Predictions of a model fitted to DFT for materials that may not exist (not calculations)

Crystal; Symmetry; System; Method; Remark; Result
PbSnO₃–KTaO₃ heterointerface grown on SrHf₀.₇₅Ti₀.₂₅O₃(001); -; -; an ML model of a dielectric-dependent hybrid+SOC; this method failed a lab check; electron barrier from the first layer into the second 0.11 eV
ZnSr₂SiS₅(010) slab; Pnma; from the bulk band edges; ML-DFT-HSE06; -; ionization energy 4.72 eV
SrGe₂P₂; P4₂mc; S replacing P (S_P), growth conditions most conducive to defect formation; ML-r2SCAN with HSE06 band edges; further charges may be stable; formation energy with Fermi level in mid gap 1.54 eV
Pd₃In₂K₆Cs₄C₁₀; Cm; -; ML-DFT-HSE06; -; electronic permittivity 4.60